Estimated by a model fitted to DFT

hafnon, HfSiO4, substitutional B on the Si sublattice next to Ge at a Si site by ML-estimated HSE06 (remark: shallow levels aren't counted) -> position of the +2/+1 level above the VBM 0.12 eV
SiC (P63mc), W migration by the interstitial mechanism, 4H, charge +4 by ML-estimated HSE06 -> migration barrier 2.38 eV
crystalline InGaZnO4, with Ga and Zn ordered in rows, complex of Al on the In sublattice and an extra Na atom between lattice sites at nearest-neighbour separation by surrogate HSE06 -> binding energy (Fermi level at the conduction band's bottom) 0.16 eV
HfZrO4 (Pc), C substituting for Hf next to In on the Hf sublattice, an ordered alloy by ML-HSE06 -> binding energy (positive if they attract) (C_Hf(0) + In_Hf(-1) → C_Hf–In_Hf(-1)) 0.38 eV